The following values are all machine-learning estimates of the named functional's results, rather than calculations or measurements. Some random noise has been added.

Evaluating the interface segregation energy (lowest-energy interface site minus semiconductor bulk site) for one C atom in an interstitial position at the silicon (100) face beneath a layer of RhSn$_{2}$ (remark: an idealized interface) with estimated r²SCAN gives -2.5 eV.
Going by estimated HSE06, the binding energy (positive if they attract) (between neutral defects) for Zn on Ge's site next to Zr on Ge's site in diamond-cubic Ge (Fd-3m) should be 0.74 eV.
With estimated HSE06, the pair binding energy (neutral defects, energy cost of separating the pair) for the indium-fluorine pair (In_{Ge}–F_{i}) in diamond-cubic Ge (Fd-3m) is about 0.8 eV.
For the pairing energy (neutral pair from neutral constituents, positive if bound) for the manganese–tantalum complex (Mn_Ge–Ta_Ge) in diamond-cubic Ge (Fd-3m), the estimated HSE06 value is about 2.36 eV.
This section concerns the Be_Ge substitutional defect at the interface of germanium (110) with an overlayer of nickel disilicide (remark: an idealized interface), whose best-site segregation energy (interface minus semiconductor interior) in estimated r²SCAN is -0.72 eV.
Entry for lead (001) on Si-ended trimolybdenum silicide (110) with 0.88 ML of Mg where the two meet (remark: this method has passed no lab check, and failed one on pairs that react): estimated r²SCAN+rVV10 relaxed separation work = 1.4 J/m2.
Turning to a layer of nickel (111) on a substrate of Ta-ended ε-TaN-type tantalum nitride (0001) with O at a dose of 1.3e15 cm^-2 sandwiched between them (remark: this method has passed no lab check, and failed one on pairs that react), the estimated r²SCAN+rVV10 impurity-modified work of separation amounts to about 1.1 J/m2.
For the niobium (110)-on-polar orthorhombic hafnia-type zirconia (100) interface carrying 2.6e14 Mn atoms per square centimetre (remark: this method failed a lab check: a work of adhesion's change between two substrates), we find the estimated r²SCAN+rVV10 relaxed separation work to be 2.3 J/m2.
In the estimated HSE06 description of the Cr_{Si}–Hf_{N} center in sinoite (N₂OSi₂), the binding energy (positive if they attract) (between neutral defects) is about 2.93 eV.
The relaxed interfacial work of separation that estimated r²SCAN+rVV10 assigns to the CuPd (110)-on-Sr-ended SrVO$_{3}$ (001) interface carrying 1.2e15 atoms/cm² of Cl (remark: this method has passed no lab check, and failed one on pairs that react) is 1.4 J/m2.
Checked the estimated r²SCAN work of separation for ruthenium (0001) in contact with tantalum pentoxide (100) across an interface containing 5.0e14 H atoms per square centimetre (remark: not checked against measurements) and got 0.4 J/m2.
We report the estimated r²SCAN+rVV10 relaxed separation work (lower of the values for leaving the impurity on the film or on the substrate) for an overlayer of titanium nitride (001) on ruthenium monosilicide (110) with a sheet density of 7.4e14 N atoms per cm² at the buried interface (remark: this method has passed no lab check, and failed one on pairs that react) as 1.96 J/m2.
In the estimated r²SCAN description of S on a host lattice site at the interface of germanium (111) with an overlayer of dinickel phosphide (relaxed from COD 1537576) (remark: an idealized interface), the segregation energy (minimum dopant energy over interface sites minus its energy within the semiconductor) is about -2.2 eV.
The relaxed adhesion energy (work per area to split the interface, minimized over which surface keeps the impurity) for an interface holding Cr at an areal density of 3.1 nm^-2 between nickel monoaluminide (110) and beryllium aluminate (100) (remark: not checked against measurements), according to estimated r²SCAN, is 1.9 J/m2.
For a single N interstitial sitting between the niobium-germanium film and the germanium (111) surface (remark: an idealized interface), estimated r²SCAN gives the minimum segregation energy (interface minus semiconductor interior, at the most favourable site) as about -3.3 eV.
In the case of a film of osmium (0001) on calcium fluoride (111) with 3.4 B atoms per square nanometre at the interface (remark: this method failed a lab check: a work of adhesion's change between two substrates), the relaxed adhesion energy (work per area to split the interface, minimized over which surface keeps the impurity) from estimated r²SCAN+rVV10 is about 0.5 J/m2.
Note that the estimated HSE06 binding energy (positive if they attract) (between neutral defects) for Ru substituting for Ti next to Hf substituting for Ti in anatase TiO2 is 0.1 eV.
Question: For interstitial vanadium next to interstitial Zn in alpha-quartz GeO2 (P3121), what is the pairing energy (neutral pair from neutral constituents, energy cost of separating the pair) in estimated HSE06? Answer: 1.21 eV.
